Machine-learning estimates, not calculations

Pt(111)–CaZrO₃(001) (orthorhombic perovskite type) interface / ML-estimated r²SCAN+rVV10 (remark: this method failed a lab check: a work of adhesion's change between two substrates) / work of separation: 1.41 J/m²
Pm-3m BaMoO3(100) on Pa-3 ZnSe2(100) / ML-estimated r²SCAN+rVV10 (remark: this method failed a lab check: work of separation) / work of separation: 1.13 J/m²
Cmcm NbB(010) on P4/mcc TaTe4(100) / ML-estimated r²SCAN+rVV10 / work of separation: 2.52 J/m²
Mg(10-11) [P6₃/mmc] on a CoAl(110) [Pm-3m] substrate / ML-estimated r²SCAN+rVV10 / work of separation: 2.44 J/m²
P63/mmc Lu(10-11) on P63/mmc Hf2S(0001) / ML-estimated r²SCAN+rVV10 / work of separation: 3.51 J/m²
Sr₃BiN(110) [Pm-3m] on a Dy₂O₃(110) [Ia-3] substrate / ML-estimated r²SCAN+rVV10 / work of separation: 1.06 J/m²
TiN(001)–Si-terminated Mo₅Si₃(110) (W5Si3 type) interface / ML-estimated r²SCAN+rVV10 (remark: this method has passed no lab check, and failed one on pairs that react) / work of separation: 1.58 J/m²
ZrSi(001) [Cmcm] on a ScB₂(11-20) [P6/mmm] substrate / ML-estimated r²SCAN+rVV10 / work of separation: 3.21 J/m²
P6222 NbGe2(10-10) on P-421m AgYTe2(100) / ML-estimated r²SCAN+rVV10 (remark: this method failed a lab check: work of separation) / work of separation: 1.12 J/m²
YSb(100) [Fm-3m] on a LaOS(201) [Cmce] substrate / ML-estimated r²SCAN+rVV10 (remark: this method failed a lab check: work of separation) / work of separation: 1 J/m²
ZrW₂(100) [Fd-3m] on a CaWO₄(001) [I4₁/a] substrate / ML-estimated r²SCAN+rVV10 (remark: this method failed a lab check: work of separation) / work of separation: 2 J/m²
SrAgP(10-10) [P6₃/mmc] on a Cu₂CdSiSe₄(010) [Pmn2₁] substrate / ML-estimated r²SCAN+rVV10 / work of separation: 0.54 J/m²
NbGa₃(001) [I4/mmm] on a Co(10-11) [P6₃/mmc] substrate / ML-estimated r²SCAN+rVV10 / work of separation: 3.85 J/m²
Pm-3n Nb3Pt(110) on R-3c AlF3(01-12) / ML-estimated r²SCAN+rVV10 (remark: this method failed a lab check: work of separation) / work of separation: 0.97 J/m²
I222 Ag2BaSnS4(100) on R-3m RbLaO2(10-14) / ML-estimated r²SCAN+rVV10 / work of separation: 0.48 J/m²
Ti(0001) [P6₃/mmc] on a B₁₃C₂(0001) [R-3m] substrate / ML-estimated r²SCAN+rVV10 / work of separation: 6.04 J/m²
MnPt(101) [P4/mmm] on a CaSnO₃(01-12) [R-3] substrate / ML-estimated r²SCAN+rVV10 (remark: this method failed a lab check: work of separation) / work of separation: 1.53 J/m²
SrPd₅(10-10) [P6/mmm] on a ZnO(10-10) [P6₃mc] substrate / ML-estimated r²SCAN+rVV10 (remark: this method failed a lab check: work of separation) / work of separation: 1.86 J/m²
MnTe(10-10) [P6₃/mmc] on a SrAgP(10-10) [P6₃/mmc] substrate / ML-estimated r²SCAN+rVV10 / work of separation: 0.7 J/m²
I4/m Nb4N5(100) on P63/mmc SrAgP(10-10) / ML-estimated r²SCAN+rVV10 (remark: this method failed a lab check: work of separation) / work of separation: 1.09 J/m²
KPrO₂(10-14) [R-3m] on a BaSiO₃(001) [P2₁2₁2₁] substrate / ML-estimated r²SCAN+rVV10 / work of separation: 0.66 J/m²
Co₂AlSi₂(0001) [P-3m1] on a Nb₄O₅(201) [P4₂/nmc] substrate / ML-estimated r²SCAN+rVV10 / work of separation: 1.8 J/m²
HfRu(110) [Pm-3m] on a WSi₂(110) [I4/mmm] substrate / ML-estimated r²SCAN+rVV10 / work of separation: 4.36 J/m²
P6/mmm ThNi2(0001) on Fm-3m Pt(111) / ML-estimated r²SCAN+rVV10 / work of separation: 4.68 J/m²